Machine-learning estimates, not calculations

| Formula | Space group | System | Theory | Result |
|---|---|---|---|---|
| diamond | - | Te in place of one C atom beside N at a C site | surrogate HSE06 | binding energy (positive if they attract) (N_C(+1) + Te_C(0) → N_C–Te_C(+1)) 3.15 eV |
| 3C-SiC | - | B in place of one Si atom paired with substitutional Zn on the C sublattice | ML-HSE06 | binding energy at E_F = the conduction band's bottom 0.02 eV |
| wurtzite GaN | P63mc | Te-on-N substitution in the first coordination shell of one Cr atom in an interstitial position | ML-predicted HSE06 | binding energy, neutral complex from neutral partners 0.41 eV |
| litharge-type SnO | - | interstitial Sn atom immediately neighbouring La at a site normally held by Sn | ML-estimated HSE06 | reaction energy gain for La_Sn(-1) + Sn_i(+2) → La_Sn–Sn_i(+1) 1.01 eV |
| bixbyite In2O3 | - | Mn at a site normally held by In immediately neighbouring the Ca-on-In substitution | surrogate HSE06 | binding energy (positive if they attract) (between neutral defects) 1.46 eV |
| A-La2O3 | - | gallium at an oxygen site next to lithium in place of one lanthanum atom | surrogate HSE06 | binding energy of the +5 complex 2.83 eV |
| BN | F-43m | one Be atom in place of a host B atom next to the Ca_B substitutional defect | ML-estimated HSE06 | binding energy at E_F = the conduction band's bottom -0.99 eV |
| monoclinic HfO2 | - | nearest-neighbour configuration of a single F interstitial and an interstitial Mn atom | ML-predicted HSE06 | binding energy at E_F = the host's own trapped hole's level -0.18 eV |
| β-Si3N4 | - | Zr substituting for Si with C on the N sublattice as its nearest neighbour | estimated HSE06 | fixed-charge binding energy for C_N(0) + Zr_Si(0) → C_N–Zr_Si(0) -0.44 eV |
| θ-Al2O3 | - | La on Al's site next to interstitial Na | surrogate HSE06 | reaction energy gain for La_Al(0) + Na_i(-1) → La_Al–Na_i(-1) 0.66 eV |
| SiGe, ordered as zinc blende (the real alloy is random) | - | nearest-neighbor pair of a Se_Ge substitution and N at a Ge site | ML-estimated HSE06 | binding energy of the neutral pair 1.09 eV |
| rutile TiO2 | - | substitutional indium on the titanium sublattice next to a niobium atom occupying a titanium site | estimated HSE06 | energy released by the reaction In_Ti(-1) + Nb_Ti(0) → In_Ti–Nb_Ti(-1) 0.04 eV |